Machine-learning estimates, not calculations

At the ML-predicted HSE06 level, N_Si–V_Si pair [0] in SiC (4H) shows a migration barrier of 6.49 eV. At the ML-predicted HSE06 level, a nearest-neighbor pair of substitutional In on the Hf sublattice and Ag on the Hf site in monoclinic HfO2 (P21/c) (remark: shallow levels aren't counted) shows a -1/-2 charge-state transition energy above the VBM of 1.27 eV. At the surrogate HSE06 level, the nearest-neighbour pair of F occupying one O site and La on the Ge sublattice in quartz-type GeO2 shows a binding energy at E_F = the conduction band's bottom of 0.45 eV. According to ML-HSE06, the Ba_Al-K_i pair in rhombohedral LaAlO3 (R-3c) has a pair binding energy at total charge +2 of 0.18 eV. According to ML-estimated HSE06, the nearest-neighbour configuration of one Mg atom in place of a host B atom and the Zn-on-B substitution in bulk hexagonal BN (remark: shallow levels aren't counted) has a transition level below conduction band (-1/-2) of 2.02 eV. According to ML-estimated HSE06, a Sn atom occupying a Ga site paired with an extra, interstitial Li atom in β-Ga2O3 has a binding energy of the 0 complex of -0.27 eV. At the estimated HSE06 level, the Hf_Si-Se_O complex in alpha-quartz SiO2 shows a binding energy of the pair in charge state 0 of 0.08 eV. According to ML-HSE06, an As_O substitution paired with a gallium atom occupying a zirconium site in monoclinic ZrO2 (P21/c) has a binding energy (positive if they attract) (As_O(+5) + Ga_Zr(-1) → As_O–Ga_Zr(+4)) of 3.04 eV. At the estimated HSE06 level, the As_N-Zn_Al pair in wurtzite AlN (P63mc) shows a fixed-charge binding energy (q = 0) of 1.29 eV. At the ML-HSE06 level, a S_O substitution next to a S_O substitution in rock-salt MgO shows a binding energy of the complex formed via S_O(+1) + S_O(+2) → S_O–S_O(+3) of 1.22 eV. According to ML-estimated HSE06, a nearest-neighbor pair of interstitial F and substitutional Co on the Si sublattice in diamond cubic Si (Fd-3m) (remark: shallow levels aren't counted) has a ε(+1/0) − E_V of 0.25 eV. According to ML-estimated HSE06, the V_P-Cl_i complex in zinc-blende GaP (remark: shallow levels aren't counted) has a transition level above valence band (-1/-2) of 1.66 eV. At the ML-predicted HSE06 level, a complex of gallium substituting for aluminum and a phosphorus atom occupying an aluminum site in α-Al2O3 shows an association energy for Ga_Al(0) + P_Al(+2) → Ga_Al–P_Al(+2) of 0.07 eV. At the ML-predicted HSE06 level, Zr on the Ga site beside a Zn atom occupying a Ga site in wurtzite GaN shows a binding energy of the complex formed via Zn_Ga(-1) + Zr_Ga(+1) → Zn_Ga–Zr_Ga(0) of 0.57 eV. According to ML-predicted HSE06, Fe substituting for Ti next to Fe on the Ti site in rutile TiO2 (P42/mnm) (remark: shallow levels aren't counted) has a -1/-2 level below the conduction band minimum of 2.37 eV. According to estimated r2SCAN, Ru_Ni bound to a nearest-neighbour Ni vacancy in Ni (fcc) has a migration energy of 1.5 eV. At the estimated HSE06 level, a nearest-neighbor pair of a P_C substitution and Ga in place of one C atom in C (Fd-3m) (remark: shallow levels aren't counted) shows a thermodynamic charge transition level (+2/+1) from the valence band of 0.03 eV. According to estimated r2SCAN, migration of interstitial Pd in CaF2 (Fm-3m) (fluorite-type, charge +2) has a rate-limiting migration barrier of 2.1 eV. According to ML-predicted HSE06, the Zn-on-Cd substitution immediately neighbouring interstitial Cu in zinc-blende CdTe has an energy released by the reaction Zn_Cd(0) + Cu_i(+1) → Zn_Cd–Cu_i(+1) of 0.12 eV. At the surrogate HSE06 level, Nb on the Zn sublattice in the first coordination shell of interstitial Ni in wurtzite ZnO shows a binding energy (Fermi level at mid-gap) of -0.93 eV. At the ML-estimated HSE06 level, interstitial Co beside Pt at a Si site in zinc-blende SiGe (an ordered alloy) shows a binding energy of the pair in charge state +1 of 0.48 eV.